Estimated by a model fitted to DFT

| crystal | theory | remark | W_sep [J/m^2] |
|---|---|---|---|
| orthorhombic BiTi8O7(010)/orthorhombic TaIrTe4(001) interface | ML-predicted r²SCAN+rVV10 | - | 0.81 |
| cubic LaZn(100)/orthorhombic ZrGe(110) interface | ML-predicted r²SCAN+rVV10 | - | 2.37 |
| cubic BaMoO3(110)/monoclinic YNbO4(010) interface | ML-predicted r²SCAN+rVV10 | this method failed a lab check: work of separation | 1.21 |
| cubic Li(110)/cubic SrMg(100) interface | ML-predicted r²SCAN+rVV10 | - | 1.1 |
| tetragonal W2B(001)/hexagonal Hf(0001) interface | ML-predicted r²SCAN+rVV10 | - | 5.33 |
| cubic TlBr(110)/cubic KCl(100) interface | ML-predicted r²SCAN+rVV10 | - | 0.25 |
| orthorhombic Pd7Se4(010)/cubic YZn(100) interface | ML-predicted r²SCAN+rVV10 | - | 3.82 |
| orthorhombic TiGe2(010)/cubic TbHg(111) interface | ML-predicted r²SCAN+rVV10 | - | 2.74 |